a cubic ScNi2(100)/tetragonal XeIF7(112) Schottky contact, fit 4 was studied in ML-r2SCAN+rVV10 with HSE06 band edges (remark: this method failed a lab check), where its electron Schottky barrier equals 1.04 eV. Pnma Ni2Si(001) on P42/nmc ZrO2(001) was studied in ML-r2SCAN+rVV10 with HSE06 band edges (remark: this method failed a lab check), where its electron Schottky barrier equals 1.13 eV. P42/mnm CrO2(100) on Pm-3m Ca3SnO(100) was studied in ML-r2SCAN+rVV10 with HSE06 band edges (remark: this method failed a lab check), where its electron Schottky barrier equals 1.02 eV. Within ML-r2SCAN+rVV10 with HSE06 band edges, a hexagonal LaCu2(0001)/orthorhombic La2TiO5(001) Schottky contact, fit 2 (remark: this method failed a lab check) is found to have an electron Schottky barrier of 0.79 eV. Within ML-r2SCAN+rVV10 with HSE06 band edges, a cubic Fe(111)/orthorhombic SrHfO3(010) Schottky contact (remark: this method failed a lab check) is found to have an electron Schottky barrier of 2.20 eV. an orthorhombic Ni2Si(101)/cubic CaSe(100) Schottky contact was studied in ML-r2SCAN+rVV10 with HSE06 band edges (remark: this method failed a lab check), where its electron Schottky barrier equals 1.05 eV. Within ML-r2SCAN+rVV10 with HSE06 band edges, a cubic PdCu3(111)/orthorhombic SnS(100) Schottky contact (remark: this method failed a lab check) is found to have an electron Schottky barrier of 0.45 eV. Within ML-r2SCAN+rVV10 with HSE06 band edges, a tetragonal YSi2(001)/monoclinic As2Te3(001) Schottky contact (remark: this method failed a lab check) is found to have an electron Schottky barrier of 0.24 eV. Pm-3m Ti3AlN(111) on Pnma CaTiO3(100) was studied in ML-r2SCAN+rVV10 with HSE06 band edges (remark: this method failed a lab check), where its electron Schottky barrier equals 0.15 eV. Within ML-r2SCAN+rVV10 with HSE06 band edges, a tetragonal Sn(100)/tetragonal LaCuOS(001) Schottky contact (remark: this method failed a lab check) is found to have an electron Schottky barrier of 2.13 eV. a monoclinic MoO2(100)/tetragonal BaMoO4(001) Schottky contact was studied in ML-r2SCAN+rVV10 with HSE06 band edges (remark: this method failed a lab check), where its electron Schottky barrier equals 1.24 eV. Pm-3m YMg(100) on P41212 TeO2(101) was studied in ML-r2SCAN+rVV10 with HSE06 band edges (remark: this method failed a lab check), where its electron Schottky barrier equals 1.16 eV. a hexagonal Ti5Si3(10-10)/orthorhombic YScO3(100) Schottky contact, fit 2 was studied in ML-r2SCAN+rVV10 with HSE06 band edges (remark: this method failed a lab check), where its electron Schottky barrier equals 1.71 eV. Within ML-r2SCAN+rVV10 with HSE06 band edges, a hexagonal MnAs(10-10)/orthorhombic Ca3Ti2O7(100) Schottky contact (remark: this method failed a lab check) is found to have an electron Schottky barrier of 1.17 eV. Within ML-r2SCAN+rVV10 with HSE06 band edges, a hexagonal WN(10-10)/cubic ZnTe(100) Schottky contact, fit 2 (remark: this method failed a lab check) is found to have an electron Schottky barrier of 2.02 eV. a cubic Mo(111)/cubic BaO(100) Schottky contact was studied in ML-r2SCAN+rVV10 with HSE06 band edges (remark: this method failed a lab check), where its electron Schottky barrier equals 0.18 eV.